Calculated results with some random noise added

compound  space group  system  functional  remark  association energy ((F_O-Y_Sn) (q = 0) formed from F_O (q = +1) + Y_Sn (q = +1) + 2 e⁻, positive means attraction) [eV]
alpha-SnO  P4/nmm  F–Y defect pair (F_O–Y_Sn)  approximate HSE06 hybrid DFT  F_O–Y_Sn(0) has rearranged away from the named sites  0.56